Estimates for ideal, clean interfaces

{"compound": "cubic YH2(110)/rhombohedral Ba3W2O9(01-12) interface", "method": "ML-estimated r2SCAN+rVV10", "remark": "this method failed a lab check: work of separation", "ideal work of separation [J/m^2]": 1.26}
{"compound": "I41/amd Sn(110) on P63/mmc Ta4AlC3(0001)", "method": "ML-estimated r2SCAN+rVV10", "ideal work of separation [J/m^2]": 3.06}
{"compound": "hexagonal ZrB2(10-11)/hcp Tl(10-10) interface", "method": "ML-estimated r2SCAN+rVV10", "ideal work of separation [J/m^2]": 1.59}
{"compound": "cubic K2Se(111)/monoclinic ZnSiO3(100) interface", "method": "ML-estimated r2SCAN+rVV10", "ideal work of separation [J/m^2]": 1.19}
{"compound": "Pm-3m MgAu(100) on Pm-3m NbO(100)", "method": "ML-estimated r2SCAN+rVV10", "ideal work of separation [J/m^2]": 2.7}
{"compound": "K(110)/β-gallia-type Ga2O3(010)", "method": "ML-estimated r2SCAN+rVV10", "remark": "this method failed a lab check: a work of adhesion's change between two substrates", "ideal work of separation [J/m^2]": 1.5}
{"compound": "cubic YH2(111)/hexagonal ZnO(0001)B interface", "method": "ML-estimated r2SCAN+rVV10", "remark": "this method failed a lab check: work of separation", "ideal work of separation [J/m^2]": 2.35}
{"compound": "Mg(0001) on Sr-ended SrZrO3(010) (orthorhombic perovskite structure)", "method": "ML-estimated r2SCAN+rVV10", "remark": "this method failed a lab check: a work of adhesion's change between two substrates", "ideal work of separation [J/m^2]": 0.74}
{"compound": "cubic V3Sn(110)/cubic CoAl(110) interface", "method": "ML-estimated r2SCAN+rVV10", "ideal work of separation [J/m^2]": 4.64}
{"compound": "P4/mmm MnIr(112) on R-3m NaTmS2(10-14)", "method": "ML-estimated r2SCAN+rVV10", "remark": "this method failed a lab check: work of separation", "ideal work of separation [J/m^2]": 1.83}
{"compound": "fcc Cu(100)/trigonal PtS2(0001) interface", "method": "ML-estimated r2SCAN+rVV10", "remark": "this method failed a lab check: work of separation", "ideal work of separation [J/m^2]": 1.47}
{"compound": "trigonal NiTe2(0001)/tetragonal Ti4O5(101) interface", "method": "ML-estimated r2SCAN+rVV10", "ideal work of separation [J/m^2]": 2.34}
{"compound": "TiSi2(010) (Cmcm)/hcp Er(10-10) interface", "method": "ML-estimated r2SCAN+rVV10", "ideal work of separation [J/m^2]": 3.56}
{"compound": "tetragonal InBi(102)/orthorhombic Pd3S(001) interface", "method": "ML-estimated r2SCAN+rVV10", "ideal work of separation [J/m^2]": 2.01}
{"compound": "cubic VN(100)/tetragonal Nb3Si(100) interface", "method": "ML-estimated r2SCAN+rVV10", "ideal work of separation [J/m^2]": 2.84}
{"compound": "cubic Ir(110)/monoclinic TaSb2(10-1) interface", "method": "ML-estimated r2SCAN+rVV10", "ideal work of separation [J/m^2]": 3.39}